Approximate values from a learned model for materials that may not exist:

crystal & symmetry & case & theory & remark & result \\
\hline
film of Rh(001) on Ta-terminated TaN(10−12) (tungsten carbide type) & - & - & ML-r2SCAN+rVV10 & this method failed a lab check & W_sep 5.46 J/m^2 \\
interface between NiP and H-terminated diamond(111) & - & - & ML-r2SCAN with HSE06 band edges & this method failed a lab check & n-type SBH 4.84 eV \\
amorphous As46Pb21Se28Te5 & - & - & ML-r2SCAN+D3 & a learned potential made the glass & estimated Eg (without band tails) 1.35 eV \\
tetragonal O7Sn2Sr3 & I4/mmm & (110) facet, from the bulk band edges & ML-r2SCAN & - & E_vac − E_VBM 6.37 eV \\